Please note that all values here are machine-learned estimates of the indicated method's results, not actual calculations or measurements. Some random noise has been added.

According to ML-predicted r2SCAN, the energy of segregation (dopant at the optimal interface site minus dopant in the semiconductor) for the TaC/Si(001) heterointerface hosting In substituting for Si (remark: an idealized interface) equals -1.0 eV.
Density functional theory with ML-predicted HSE06 puts the attachment energy (one extra neutral interstitial joining a neutral cluster, positive if bound) for the defect in Ge made by adding the Hf interstitial to a monovacancy with three As substituted in its first shell at about 2.32 eV.
Density functional theory with ML-predicted r2SCAN+rVV10 puts the relaxed separation energy per unit area for the Ir(111)/tetragonal zirconia-type HfO2(101) interface after the addition of 13.4 atoms/nm² of H (remark: this method failed a lab check: a work of adhesion's change between two substrates) at 0.9 J/m².
Q: What is the ML-predicted HSE06 neutral-state binding energy for one Pd atom in an interstitial position paired with the W_i defect at nearest-neighbour distance in Hf0.5Zr0.5O2 in hafnia's polar orthorhombic form, with Hf and Zr in alternate (001) planes? A: about 1.0 eV.
This section concerns a complex of one Ba atom in place of a host Ge atom and one N atom in an interstitial position at nearest-neighbour separation in SiGe, ordered as zinc blende (the real alloy is random), whose pairing energy (isolated neutral defects minus neutral pair, positive if bound) in ML-predicted HSE06 is 2.76 eV.
The relaxed separation energy per unit area for Cd(0001)/Al-ended 211 MAX-type Ti2AlN(0001) with H at an areal density of 5.6 nm^-2 between film and substrate (remark: not checked against measurements), according to ML-predicted r2SCAN, is about 0.7 J/m².
Question: For the first-neighbour pair formed by interstitial Al and one S atom in place of a host As atom in zinc-blende GaAs, what is the pair binding energy (neutral charge states, negative if unbound) in ML-predicted HSE06? Answer: about 0.14 eV.
Using ML-predicted HSE06, we find that the neutral-state binding energy for a pair of adjacent defects in SiGe, ordered as zinc blende (the real alloy is random) comprising interstitial vanadium and Zn on the Ge sublattice is 1.73 eV.
Turning to the amorphous Lu0.8Ti0.2O1.6/Si(001) interface with one B atom in an interstitial position (remark: an idealized interface; a learned potential made the glass), the ML-predicted r2SCAN minimum segregation energy (interface minus semiconductor interior, at the most favourable site) amounts to about -3.0 eV.
If ML-predicted HSE06 is used for the N_O substitutional defect as a nearest neighbour of Mn substituting for Si in HfSiO4 (I41/amd), the resulting association energy (energy released on pairing, with all species neutral) is about 2.1 eV.
Next is a single Al atom replacing Zr and Ge on the Zr sublattice in adjacent positions in the monoclinic ZrO2 lattice (remark: all defects neutral), where ML-predicted HSE06 puts the binding energy at about 0.4 eV.
Q: What is the ML-predicted r2SCAN relaxed separation energy per unit area for the Ga(010)/MgF2(100) (rutile structure) junction incorporating O impurities at 1.3e15 cm⁻² (remark: not checked against measurements)? A: 0.4 J/m².
Q: What is the ML-predicted r2SCAN interfacial work of separation for Fe(110) on Ni2Si(210) (Co2Si structure) with 1.3e15 S atoms per square centimetre where the two meet (remark: not checked against measurements)? A: 0.8 J/m².
For a system consisting of CeO2 containing Al on the Ce sublattice and a vacant O site as nearest neighbours, the ML-predicted HSE06 pairing energy (isolated neutral defects minus neutral pair, positive if bound) is about 0.7 eV.
For the neutral-pair binding energy (positive when the pair is more stable than its separate neutral parts) of the nearest-neighbour pair of one Cu atom in place of a host Ge atom and the Pd-on-Ge substitution in SiGe, ordered as zinc blende (the real alloy is random), ML-predicted HSE06 yields 0.5 eV.
For the binding energy (energy released when two neutral defects form a neutral pair) for Co occupying one Al site as a nearest neighbour of Bi substituting for La in LaAlO3 (R-3c), the ML-predicted HSE06 value is 0.99 eV.
